Output of a DFT surrogate for real and hypothetical materials (not calculations)

[ML-DFT-r2SCAN] trigonal Ba6Al2Hg3F24 in P-3m1: mean lattice thermal conductivity with one isotope of each element at 300 K by the Boltzmann equation in r2SCAN = 0.8 W/(m K)
[an ML model of a dielectric-dependent hybrid with spin–orbit coupling] PbHf0.75Ti0.25O3–Sr0.5Pb0.5SnO3 heterointerface, strained to CaSnO3 (001) (remark: this method failed a lab check): electron barrier from the first layer into the second = -0.1 eV